ML estimates for known or invented materials.

We ran ML-r²SCAN with HSE06 band edges on substitutional Dy on the Sr site (Dy_Sr) in Ba3Sr4O7 (space group Immm) (remark: further charges may be stable; 4f levels left out) and found that its transition level above valence band (+1/0) is 3.84 eV. We ran ML-r²SCAN+rVV10 on monolayer WS2 on NiSi2(110) and found that its unrelaxed work of separation is 0.36 J/m². When La4CSeO2 (space group P2/m) is calculated with ML-r2SCAN, the plasma frequency is 3.57 eV. We ran ML-r²SCAN+rVV10 on amorphous Ge26S28Si46 (remark: a learned potential made the glass) and found that its formation energy is -0.10 eV/atom. We ran ML-r2SCAN on CoSi2 on a H-terminated diamond(100) substrate and found that its interface energy is 2.11 J/m². When TaS2 on 4H-SiC(000-1) is calculated with ML-r²SCAN with HSE06 band edges (remark: this method failed a lab check), the electron barrier is 1.39 eV. We ran ML-r2SCAN on Zn3In2N4 (102) (space group P42/nmc) and found that its adsorption energy of H by r2SCAN is -1.26 eV. We ran ML-r2SCAN on ScPtAs (space group P21/m) and found that its predicted band gap is 0.00 eV. We ran ML-r2SCAN on Pt5GaAl2 (space group P4/nmm) and found that its plasma frequency is 3.94 eV. We ran ML-r2SCAN on ScNi2 on a GaAs(100) substrate and found that its interface energy is 0.14 J/m². We ran ML-r²SCAN+rVV10 with HSE06 band edges on the cubic CsBr(110)/cubic PbTiO3(110) heterojunction and found that its valence offset (film less substrate) is -0.77 eV. When perovskite cadmium hafnate is calculated with ML-r²SCAN+U and HSE06, the electronic permittivity is 4.45. When copper(II) selenide (CuSe) (space group P-3m1) is calculated with ML-r²SCAN+rVV10, the predicted band gap is 0.00 eV. We ran ML-r2SCAN on ZrGa9Co5Cu4 (space group P21/m) and found that its predicted band gap is 0.00 eV. We ran ML-HSE06 + SOC on the Al0.3125Ga0.6875Sb/In0.125Al0.125Ga0.75Sb heterojunction, coherently strained to (110)-oriented GaSb (remark: this method failed a lab check) and found that its hole barrier from the first layer into the second is -0.13 eV. We ran ML-r2SCAN on CuZn2Te2I (01-12) (space group P3m1) and found that its ionization potential is 5.12 eV. When amorphous Si71B29 oxynitride with 80% N is calculated with ML-r²SCAN with HSE06's shift (remark: a learned potential made the glass; this method failed a lab check), the predicted Tauc gap is 4.52 eV. We ran ML-DD-r²SCANH with spin-orbit coupling on Cu4MgO5 (space group C2/c) and found that its predicted band gap is 2.91 eV. When amorphous Si85Co15 oxynitride with 12% N is calculated with an ML model of a learned potential, the density is 2.52 g/cm³. We ran ML-r2SCAN on Sn7Ta3O20 (101) (space group P42/nnm) and found that its adsorption energy of H by r2SCAN is -0.62 eV. We ran ML-r2SCAN on Zn3Os on amorphous Al2O3 (remark: a learned potential made the glass; this method failed a lab check) and found that its effective work function is 3.77 eV. We ran ML-r2SCAN on VNi2 on a Ge(100) substrate and found that its interface energy is 0.72 J/m². We ran ML-r²SCAN+rVV10 on Ba3Sr3Ca2Sn4 (space group Pnma) and found that its mean lattice thermal conductivity with one isotope of each element at 300 K by the Boltzmann equation in r2SCAN is 0.77 W/(m K). We ran an ML model of the study of adsorption in HSE06+D4 (starting from r²SCAN's structures) on Sc3Pt (110) (space group P42/n) and found that its adsorption energy of O by HSE06+D4 is -3.63 eV. When a Zr3Fe/a-Al2O3 gate stack is calculated with ML-r2SCAN (remark: a learned potential made the glass; this method failed a lab check), the effective work function is 3.64 eV. We ran ML-r²SCAN+rVV10 on amorphous La17Se83 (remark: a learned potential made the glass) and found that its Young's modulus is 21.2 GPa. When amorphous Na6S29Se65 is calculated with ML-r²SCAN+rVV10 (remark: a learned potential made the glass), the formation energy is 0.05 eV/atom. We ran ML-r2SCAN on Ti3Ir2AuHg (space group I4mm) and found that its predicted band gap is 0.00 eV. We ran ML-r2SCAN on ScMgPt5Si2 (space group I4/mmm) and found that its energy of formation is -0.99 eV per atom. When Mg6RhCd6Sn12P23 (space group P1) is calculated with ML-HSEsol, the predicted band gap is 1.19 eV. We ran ML-r2SCAN on an amorphous SiO2–HfO2 dielectric stack whose protactinium oxide interlayer contains 3.6×10¹⁴ cations per square centimetre (remark: a learned potential made the glass; this method failed a lab check; the HfO2 is largely crystalline) and found that its threshold shift is -0.213 V. When the LaInO3/PbZrO3 heterojunction, coherently strained to (001)-oriented SrTiO3 is calculated with an ML model of a dielectric-dependent hybrid + SOC (remark: this method failed a lab check), the hole barrier from the first layer into the second is -0.59 eV.